# Predictions of a model fitted to DFT for known or invented materials

Nb2S9 (space group P-1), carbon on the sulfur site by ML-DD-RSH-CAM (remark: further charges may be stable) => transition level above valence band (0/-1) 1.33 eV
Ba3Ga3As5 (space group R-3c), Se on As's site by ML-r²SCAN+rVV10 with HSE06 band edges (remark: further charges may be stable) => transition level above valence band (0/-1) 1.32 eV